1. Fe₆₈Co₁₅P₁₀W₇ metallic glass: ML-r2SCAN (remark: a learned potential made the glass; the modulus is about 15% above a fully relaxed glass's) Young's modulus E 155 GPa
2. a-Si₀.₇₄Mg₀.₂₆O₀.₈₁₆N₀.₆₁₆: ML-r²SCAN+rVV10 (remark: a learned potential made the glass) Young's modulus E 146 GPa
3. amorphous As10Se67Te23: ML-r²SCAN+rVV10 (remark: a learned potential made the glass) Young's modulus E 15 GPa
4. a-Si₄₁Ge₅Te₅₄: ML-r²SCAN+rVV10 (remark: a learned potential made the glass) Young's modulus E 25 GPa